Approximate values from a learned model for possibly hypothetical materials (not first-principles results):

Compound	Functional	Minimum interfacial distance [Å]
HfH₂(112) [I4/mmm] on an Au(110) [Fm3̄m] substrate	ML-r2SCAN+rVV10	2.38
CuAl₂(101) [I4/mcm] on a MnIr(110) [P4/mmm] substrate	ML-r2SCAN+rVV10	2.43
In₄Se₃(010) [Pnnm] on a Sr₃Ti₂O₇(001) [I4/mmm] substrate	ML-r2SCAN+rVV10	2.19
BeO(101̄0) [P6₃mc] on a Mn₃Ga(001) [I4/mmm] substrate	ML-r2SCAN+rVV10	2.06
TiO₂(101) [I4₁/amd] on a TlF(100) [Pbcm] substrate	ML-r2SCAN+rVV10	2.93
V(110) [Im3̄m] on a 4H SiC(112̄0) substrate	ML-r2SCAN+rVV10	2.08
MnAs(101̄0) [P6₃/mmc] on a NdSe₂(100) [P2₁/c] substrate	ML-r2SCAN+rVV10	2.57
P-6m2 WC(11-20) on Fm-3m Al(111)	ML-r2SCAN+rVV10	2.06
NaI(110) [Fm3̄m] on a Sb₂Se₃(100) [Pnma] substrate	ML-r2SCAN+rVV10	3.05
ScPt(111) [Pm3̄m] on a MoO₃(100) [Pnma] substrate	ML-r2SCAN+rVV10	1.95
BaB₂Se₆(001) [Cmce] on a ZnAl₂O₄(110) [Fd3̄m] substrate, fit 2	ML-r2SCAN+rVV10	2.40
Pm-3m TaIr3(100) on Pnma CaTiO3(001)	ML-r2SCAN+rVV10	1.95
LiF(100) [Fm3̄m] on a Mg₂Sn(111) [Fm3̄m] substrate	ML-r2SCAN+rVV10	2.09
Fm-3m ZrO2(110) on Immm K2PtS2(011)	ML-r2SCAN+rVV10	2.52
P41212 MgAs4(100) on Cmce FeSi2(010)	ML-r2SCAN+rVV10	2.30
CoO(100) [Fm3̄m] on a BaAgP(101̄0) [P6₃/mmc] substrate	ML-r2SCAN+rVV10	2.25
P63mc CdS(11-20) on F-43m ScNiSb(110)	ML-r2SCAN+rVV10	2.36
MoSe₂(0001) [P6₃/mmc] on a SrMg₂As₂(0001) [P3̄m1] substrate	ML-r2SCAN+rVV10	2.87
R-3m Bi2Te3(0001) on I4/mmm BaO2(110), fit 2	ML-r2SCAN+rVV10	3.46
Pm-3m LaPd3(100) on P-3m1 Cs2PtC2(10-10)	ML-r2SCAN+rVV10	2.63
Pnma Nb2C(100) on Pm-3m HoMg(110)	ML-r2SCAN+rVV10	2.30
InGaP₂(001) [P4̄m2] [zincblende (100)] on a CuAlO₂(101̄0) [P6₃/mmc] substrate	ML-r2SCAN+rVV10	2.05
Cu₃NbS₄(110) [P4̄3m] on a SrIn₂P₂(0001) [P6₃/mmc] substrate	ML-r2SCAN+rVV10	2.44
KTaO₃(110) [Pm3̄m] on a Cu₂O(110) [Pn3̄m] substrate	ML-r2SCAN+rVV10	1.81
Sn(110) [I4₁/amd] on a FeAs₂(101) [Pnnm] substrate	ML-r2SCAN+rVV10	2.62
ScSb(100) [Fm3̄m] on a CaCN₂(011̄2) [R3̄m] substrate	ML-r2SCAN+rVV10	2.28
P6/mmm YSi2(11-20) on I4/mcm Ir3Si(101)	ML-r2SCAN+rVV10	2.31
Mo(110) [Im3̄m] on a SrTiO₃(110) [Pm3̄m] substrate	ML-r2SCAN+rVV10	2.05
Sb₂Te₃(0001) [R3̄m] on a LaLuO₃(100) [Pnma] substrate	ML-r2SCAN+rVV10	3.06
ZrO₂(110) [Fm3̄m] on a SiC₂N₄(110) [Pn3̄m] substrate	ML-r2SCAN+rVV10	1.81
Ga₂AsP(100) [P4̄m2] [zincblende (110)] on an Y₃Ge₅(010) [Fdd2] substrate	ML-r2SCAN+rVV10	2.44
R-3m RbYS2(0001) on Pmc21 AlGaN2(010) [wurtzite (10-10)]	ML-r2SCAN+rVV10	3.15